{"compound": "Ag1 Co3 S8 Y2", "space_group": "No. 44", "method": "ML-r²SCAN", "spin polarization P of the electric current [%]": 54}
{"compound": "Bi2 Ni1 Pd8", "space_group": "No. 12", "method": "ML-r²SCAN", "spin polarization P of the electric current [%]": 27}
{"compound": "Cu3 S18 Zn13", "space_group": "No. 216", "method": "ML-r²SCAN", "spin polarization P of the electric current [%]": -9}
{"compound": "O3 Se1 Te1 V1", "space_group": "No. 164", "method": "ML-r2SCAN+U", "spin polarization P of the electric current [%]": 12}
{"compound": "Cr1 Ni3 S6", "space_group": "No. 182", "method": "ML-r²SCAN", "spin polarization P of the electric current [%]": 50}
{"compound": "Cu1 Rh2 Sb1", "space_group": "No. 139", "method": "ML-r²SCAN", "spin polarization P of the electric current [%]": 20}
{"compound": "Am1 Cu1 O1 Se1", "space_group": "No. 129", "method": "ML-r²SCAN", "spin polarization P of the electric current [%]": 99}
{"compound": "Eu1 O14 Ra2 Ru6 S1", "space_group": "No. 115", "method": "ML-r²SCAN", "spin polarization P of the electric current [%]": 2}
{"compound": "Al5 Fe6 Zn1", "space_group": "No. 71", "method": "ML-r²SCAN", "spin polarization P of the electric current [%]": 34}
{"compound": "BaLa2Co3O9", "space_group": "Cm", "method": "ML-r2SCAN+U", "spin polarization P of the electric current [%]": 100}
{"compound": "Cu5 Ga4 Gd4", "space_group": "No. 87", "method": "ML-r²SCAN", "spin polarization P of the electric current [%]": -3}
{"compound": "Cu2 Ga4 Nb3", "space_group": "No. 12", "method": "ML-r²SCAN", "spin polarization P of the electric current [%]": 3}